A fitted model's guesses for possibly hypothetical materials.

At the ML-DFT (LDA) level, TiMgS<sub>2</sub>Cl<sub>2</sub> (space group P-3m1, No. 164) shows a modulus of rigidity of 18.9 GPa.
According to ML-r2SCAN+rVV10, AgYSrTe<sub>3</sub> (space group P2<sub>1</sub>/m, No. 11) (temperature: 300) has an average LTC at 300 K excluding isotope scattering, from r2SCAN Boltzmann transport calculations of 1.20 W/(m K).
At the ML-DFT (r2SCAN) level, GaCr<sub>3</sub>O (space group Pm-3m, No. 221) shows a modulus of rigidity of 67 GPa.
According to ML-hybrid DFT (HSE06), RuTi<sub>7</sub>O<sub>16</sub> (space group Immm, No. 71) has a high-frequency dielectric constant ε<sub>∞</sub> of 6.36.
At the ML-DFT-PBEsol level, Bi<sub>4</sub>TeSe<sub>2</sub> (011) (space group Cmcm, No. 63) shows a workfunction of 4.32 eV.
At the ML-DFT (r2SCAN) level, Sr3Mn on amorphous SiO2 (remark: a learned potential made the glass) shows an unrelaxed interfacial separation energy per unit area of 2.93 J m⁻².
According to ML-DFT (r2SCAN), InTh<sub>2</sub>Te (space group R3m, No. 160) has a formation energy per atom of -0.74 eV atom⁻¹.
At the ML-r2SCAN+rVV10 level, BiAgCs<sub>2</sub>Te<sub>4</sub> (001) (space group Fddd, No. 70) shows an ionization potential of 4.23 eV.
At the ML-r2SCAN+rVV10 with HSE06 band edges level, AlAs(110) deposited on KBr(110) shows a valence band offset of the film with respect to the substrate of 2.67 eV.
According to ML-DFT (r2SCAN), BeYSi (10-12) (space group P6<sub>3</sub>/mmc, No. 194) has a workfunction of 3.77 eV.
According to ML-DFT (r2SCAN), the (130) facet of manganese disilicide (MnSi<sub>2</sub>) (space group Cmmm, No. 65) has a *NH<sub>3</sub> adsorption energy ΔE from r2SCAN of -1.03 eV.
At the ML-r2SCAN with HSE06 band edges level, Au on Si's site in RuSi (space group P213) (remark: further charges may be stable) shows a (-1/0) defect level above the top of the valence band of 0.15 eV.